Surrogate-model predictions

Crystal & Symmetry & System & Functional & Remark & Result \\
\hline
bixbyite In2O3 & Ia-3 & W on In's site next to interstitial In & ML-predicted HSE & - & binding energy (positive if they attract) (W_In(+3) + In_i(+1) + 2 e⁻ → W_In–In_i(+2)) 0.25 eV \\
wurtzite BeO & #186 & hafnium on the beryllium site adjacent to a potassium interstitial defect & estimated HSE & shallow levels aren't counted & transition level above valence band (+1/-1) 7.68 eV \\